# Values estimated by a neural network for materials that may not exist (not calculations)

Calculations on Ca7V6Ni23H41 (C2/m) with ML-r2SCAN yield a modulus of elasticity in shear of 59 GPa.